Surrogate-model predictions

[ML-predicted r2SCAN+rVV10] fluorite-type PrH₂ (110) on a tetragonal Nb₃B₂ (110) substrate: work per unit area to separate the interface into two free surfaces = 2.5 J/m^2
[ML-predicted r2SCAN+rVV10] Pd(001) on LaInO3(100) (orthorhombic perovskite structure) (remark: this method failed a lab check: a work of adhesion's change between two substrates): reversible work per unit area to separate the interface into two free surfaces = 1.7 J/m^2